Machine-learned estimates follow: all values approximate what the named method would give, and none is a calculation or measurement. Some random noise has been added.

As for interstitial aluminum where PdAs2 meets Si (100) (remark: an idealized interface), the interface segregation energy (lowest-energy interface site minus semiconductor bulk site) with ML-estimated r2SCAN comes out at -2.9 eV.
Turning to gallium at a site normally held by Si located at the SiGe (110)/Ru boundary (remark: an idealized interface), the ML-estimated r2SCAN interface segregation energy amounts to -0.5 eV.
Using ML-estimated r2SCAN, we find that the minimum segregation energy (interface minus semiconductor interior, at the most favourable site) for a single ruthenium interstitial at the interface that SiGe (100) forms with amorphous HfO1.22N0.52 (remark: an idealized interface; a learned potential made the glass) is -0.5 eV.
Next is the amorphous AlO1.29N0.14/Si (100) interface with an interstitial iron atom (remark: an idealized interface; a learned potential made the glass), where ML-estimated r2SCAN puts the interface segregation energy at about -0.12 eV.
The entry for germanium at a site normally held by Si at the Rh/Si (100) interface (remark: an idealized interface) records the ML-estimated r2SCAN segregation energy (minimum dopant energy over interface sites minus its energy within the semiconductor) as 0.26 eV.
Checked the ML-estimated r2SCAN interfacial segregation energy (energy at the preferred interface site, taking the semiconductor interior as zero) for a single boron interstitial at the buried interface of Li-covered Ge (100) (remark: an idealized interface) and got -3.1 eV.
The short answer is that the ML-estimated r2SCAN segregation energy per atom (most stable interface position minus a position inside the semiconductor) for bismuth substituting for Si sitting between the LaPd3 (relaxed from COD 1523422) film and the Si (100) surface (remark: an idealized interface) is about -1.2 eV.
Within ML-estimated r2SCAN, the segregation energy (minimum dopant energy over interface sites minus its energy within the semiconductor) for ScIr2 on SiGe (110) with the O_i defect at the interface (remark: an idealized interface) comes to -1.2 eV.
In this work, the interface segregation energy (lowest-energy interface site minus semiconductor bulk site) for substitutional antimony on the Si site at the junction of V3Pd and Si (111) (remark: an idealized interface) at the ML-estimated r2SCAN level is -1.0 eV.
Question: For an interface between Pt3Si (cementite type) and Ge (100) containing carbon on a host lattice site (remark: an idealized interface), what is the segregation energy (minimum dopant energy over interface sites minus its energy within the semiconductor) in ML-estimated r2SCAN? Answer: 0.44 eV.
What does ML-estimated r2SCAN give for the interfacial segregation energy (energy at the preferred interface site, taking the semiconductor interior as zero) of an interface between amorphous Hf0.6Mg0.4O1.6 and Si (100) containing interstitial tantalum (remark: an idealized interface; a learned potential made the glass)? 0.1 eV.
